# Neural-network predictions for real and hypothetical materials (not first-principles results)

When Mn3 Mo1 O24 P6 in #146 is calculated with ML-r2SCAN+U shifted to the HSE06 gap, the RI at 589 nm (along c) is 2.24.